Specification: ML-estimated modulus of elasticity of La$_{4}$Co$_{0.6}$Mn$_{1.4}$In$_{0.94}$Ge$_{4}$, 103 GPa
The standard ML-estimated elastic modulus of Ga$_{4}$Se$_{3}$ is 63 GPa.
The ML-estimated Young's modulus of BrLiO$_{3}$ is 51 GPa (room temperature).